Estimates, from a fitted model

# ML-estimated bandgap [eV]; ML-estimated modulus of compression [GPa]; ML-estimated Debye characteristic temperature [K]
Ca0.1Ba0.9Y2NiO5 2.34 133 397
CrMnSbC8O8 3.17 37.8 307
V0.08Ti0.92O2 2.97 203 689
Pb0.68Ag0.32Se 0.34 48.8 148
CrH2P2O6 3.48 35.0 406
Na2.4Ag0.6BO3 3.18 52 353
La3GaSe6 1.75 61 234
ZnK6Se4 2.76 21.5 197